According to ML-PBEsol, the (0 1 0) surface plane of TiGe₃ (#63) has a surface energy σ of 1.16 J/m².

At the ML-HSE06 level, Cs₂AgBiBr₆ double perovskite shows an optical permittivity ε_opt of 4.30.

At the ML-HSE06 level, SiAs4Te8 (F-43m) shows a predicted band gap of 0.55 eV.

According to ML-r2SCAN, the (213̄0) surface plane of Zr₂SiC (#194) has a surface energy σ of 1.98 J/m².

According to ML-DD-RSH-CAM, interstitial H in LiWO2 (P63/mmc) (remark: further charges may be stable) has an E(+/0) - E_VBM of 2.14 eV.

According to ML-r²SCAN with HSE06 band edges, AlN(0001) contacted by ZrPt₃ (remark: this method failed a lab check) has an n-type Schottky barrier height of 3.12 eV.

At the ML-r²SCAN+rVV10 level, Ni(111) in contact with LaGaO₃(010) (orthorhombic perovskite type) (remark: this method failed a lab check) shows a separation work of 2.28 J/m².

At the ML-r2SCAN level, monoclinic Ag₂CO₃ (remark: without LO-TO splitting) shows a highest-frequency Γ mode without LO–TO splitting of 1520 cm-1.

At the ML-r²SCAN+rVV10 level, the I4̄2d ZnGeAs₂(100)/Fm3̄m Rh(100) interface (remark: this method failed a lab check) shows an ideal work of separation (W_sep) of 3.40 J/m².

According to ML-r2SCAN, Sc3TaIn6N11 (P222) (remark: without LO-TO splitting) has a highest-frequency Γ mode without LO–TO splitting of 755 cm-1.

At the ML-GW (G0W0@r²SCAN) level, spinel Sc₂CdS₄ shows a predicted band gap of 2.36 eV.

At the ML-r²SCAN+rVV10 with HSE06 band edges level, a film of I4̄2d CuGaTe₂(110) on P2₁/c La₂SiO₅(010) shows a valence band offset (CuGaTe₂ relative to La₂SiO₅) of 3.09 eV.

According to ML-r2SCAN, La8Y4Mg3Ag6Pt6 (P2/m) has a predicted band gap of 0.00 eV.

At the ML-r2SCAN level, Ga solute in Ag at 500 K shows a segregation free energy at grain boundaries (ΔF_seg) of -0.19 eV.

According to ML-r²SCAN+rVV10 with HSE06 band edges, a film of R3̄c Al₂O₃(0001) on P2₁/m HfSe₃(001) has a valence band offset (Al₂O₃ relative to HfSe₃) of -1.29 eV.

According to ML-r2SCAN, ScSiSrOx glass (Sc:Si:Sr = 84:12:4) (remark: a learned potential made the glass) has a static dielectric constant of 17.2.

At the ML model of a dielectric-dependent hybrid with spin–orbit coupling level, La0.5Y0.5GaO3/BiGaO3 on SrTiO3(001) (remark: this method failed a lab check) shows a valence band offset (La₀.₅Y₀.₅GaO₃ relative to BiGaO₃) of -1.13 eV.

At the ML-PBEsol level, CaIr₂In (#225) shows a B0 of 149 GPa.

According to ML-r2SCAN, GaHfAlOx glass (Ga:Hf:Al = 80:12:8) (remark: a learned potential made the glass) has a static dielectric constant of 12.0.

According to ML-r2SCAN, La₂Al₃SbO₉ (#53) (temperature: 300) has an isotropic average of the lattice thermal conductivity tensor at room temperature without isotopic disorder (phonon Boltzmann equation, r2SCAN meta-GGA) of 2.93 W/m·K.

At the ML-r²SCAN+rVV10 with HSE06 band edges level, Ba(110) in contact with LiCl(001) (rock salt type) shows an n-type Schottky barrier height of 1.78 eV.

At the ML-HSE06 level, Li2NbOF5 (C2) shows a predicted band gap of 6.58 eV.

According to ML-HSE06, the (011̄1) surface plane of SrPb₄Se₅ (#166) (from the bulk band edges) has an E_vac − E_VBM of 4.49 eV.

At the ML-r2SCAN level, Y₂ScGa₄N₇ (#139) shows a predicted band gap of 0.63 eV.